Machine-learning estimates for real and hypothetical materials:

formula & symmetry & method & remark & result \\
\hline
film of GeO$_{2}$(110) (P4$_{2}$/mnm) on NbTe$_{2}$(20-1) (C2/m) & - & ML-r2SCAN+rVV10 & this method failed a lab check & work of separation W$_{sep}$ 0.39 J/m² \\
Pbcn Mo2C(010) on Pnma LaRhO3(100) & - & ML-r2SCAN+rVV10 with HSE06 band edges & this method failed a lab check & barrier height Φ$_{Bn}$ 0.79 eV \\
Mg$_{7}$Cd$_{7}$Te$_{10}$Se$_{4}$(1 0 1) slab & P1, #1 & ML-r²SCAN & - & valence band maximum below the vacuum level 5.91 eV \\
NaLiV$_{2}$Zn$_{2}$O$_{8}$ & R-3, #148 & ML-r2SCAN+U & - & K$_{0}$ 67 GPa \\
ZnSbF$_{5}$ & P2$_{1}$/c, #14 & ML-r²SCAN & - & CBM effective mass 0.99 m₀ \\
potassium lithium copper hydride (K$_{2}$LiCuH$_{4}$) & Fddd, #70 & ML-r²SCAN & - & E$_{f}$ -0.27 eV atom⁻¹ \\
CaZnPoO$_{5}$ & C2/c, #15 & ML-r²SCAN & - & E$_{f}$ -1.62 eV atom⁻¹ \\
KTa$_{0.5}$Nb$_{0.5}$O$_{3}$/LaGa$_{0.5}$Sc$_{0.5}$O$_{3}$ heterojunction, coherently strained to (001)-oriented SrTiO$_{3}$ & - & an ML model of a dielectric-dependent hybrid with spin–orbit coupling & this method failed a lab check & ΔE$_{v}$ (KTa$_{0.5}$Nb$_{0.5}$O$_{3}$ relative to LaGa$_{0.5}$Sc$_{0.5}$O$_{3}$) -0.06 eV \\